Ti₅Ge₃ on top of CdTe (001)
functional: ML-r²SCAN
interfacial energy γ: 0.61 J/m²